Values estimated by a neural network for real and hypothetical materials:

monoclinic Zr8Ti3NbB24 (Cm, #8) by ML-DFT-r2SCAN → transverse sound speed 6.20 km/s
triclinic V6SiSnC4 (P-1, #2) by ML-DFT-r2SCAN → transverse sound speed 4.41 km/s
orthorhombic Ba2Pd3Ir2B4 (Fmmm, #69) by ML-DFT-r2SCAN → transverse sound speed 2.45 km/s
tetragonal Ir3Si (I4/mmm, #139) by ML-DFT-r2SCAN → transverse sound speed 2.72 km/s
BaMg5Zn2 (Immm) by ML-DFT-r2SCAN → transverse sound speed 2.56 km/s
Sr3Al3N5 (P-1) by ML-DFT-r2SCAN → transverse sound speed 3.68 km/s
orthorhombic SrTi4O9 (Pmmn, #59) by ML-DFT-r2SCAN → transverse sound speed 3.36 km/s
rhombohedral TaTi2C2 (R-3m, #166) by ML-DFT-r2SCAN → transverse sound speed 3.36 km/s
monoclinic Ba2La2Zr3Cu4O14 (P2, #3) by ML-DFT-r2SCAN → transverse sound speed 3.19 km/s
triclinic Zn3Mo2O9 (P-1, #2) by ML-DFT-r2SCAN → transverse sound speed 2.38 km/s
rhombohedral Li2BaMg2Si2 (R-3m, #166) by ML-DFT-r2SCAN → transverse sound speed 3.62 km/s
cubic V2MoRu (Fm-3m, #225) by ML-DFT-r2SCAN → transverse sound speed 3.68 km/s
tetragonal FZnNiSn2 (P4/nmm, #129) by ML-DFT-r2SCAN → transverse sound speed 1.84 km/s
monoclinic Cu2Pd3Zn4 (C2/m, #12) by ML-DFT-r2SCAN → transverse sound speed 2.13 km/s
orthorhombic CdInPS (Pmn2_1, #31) by ML-r2SCAN+rVV10 → transverse sound speed 2.21 km/s
TiIrGe (F-43m) by ML-DFT-r2SCAN → transverse sound speed 2.07 km/s
monoclinic Ba3Ag3Sn (C2/m, #12) by ML-DFT-r2SCAN → transverse sound speed 1.46 km/s
orthorhombic TmFeB4 (Pbam, #55) by ML-DFT-r2SCAN → transverse sound speed 5.00 km/s
tetragonal ordered Ba0.5Sr2.5Fe2 (P4/mmm, #123) by ML-DFT-r2SCAN → transverse sound speed 1.76 km/s
monoclinic Mg4SiS6 (Cc, #9) by ML-DFT-r2SCAN → transverse sound speed 3.15 km/s
tetragonal Cd4Ru5Fe (P4/mmm, #123) by ML-DFT-r2SCAN → transverse sound speed 2.45 km/s
tetragonal Al3Ag8Mo2Pt3 (P4/mbm, #127) by ML-DFT-r2SCAN → transverse sound speed 2.03 km/s
orthorhombic CrFe2RuP2 (Pmc2_1, #26) by ML-DFT-r2SCAN → transverse sound speed 3.67 km/s
orthorhombic Ho2IrC4 (Ibam, #72) by ML-DFT-r2SCAN → transverse sound speed 2.61 km/s
triclinic Cr(CO3)(O2) (P1, #1) by ML-r2SCAN+U+rVV10 → transverse sound speed 2.28 km/s
SrMnCuGe2 (Cm) by ML-DFT-r2SCAN → transverse sound speed 2.68 km/s
monoclinic Cr2ZrS4 (C2/m, #12) by ML-DFT-r2SCAN → transverse sound speed 3.26 km/s
K2LiCo(CN)6 (Fm-3m) by ML-DFT-r2SCAN → transverse sound speed 2.10 km/s
monoclinic Al2TiSe3 (Pm, #6) by ML-r2SCAN+rVV10 → transverse sound speed 2.25 km/s
Sc4COAs2 (I4/mmm) by ML-DFT-r2SCAN → transverse sound speed 4.23 km/s
tetragonal ScCu4Co5 (P4/mmm, #123) by ML-DFT-r2SCAN → transverse sound speed 2.72 km/s
tetragonal RbCaMgAsO5 (P4/mmm, #123) by ML-r2SCAN+U → transverse sound speed 3.62 km/s